Surrogate-model predictions

1. diamond (C), nearest-neighbor Na<sub>C</sub>–P<sub>C</sub> pair: ML-HSE06 (remark: shallow levels aren't counted) transition level above valence band (+1/0) 0.65 eV
2. 4H-SiC (P63mc), interstitial Cr next to interstitial H: surrogate HSE06 binding energy (positive if they attract) (Cr_i(+1) + H_i(+1) → Cr_i–H_i(+2)) 0.27 eV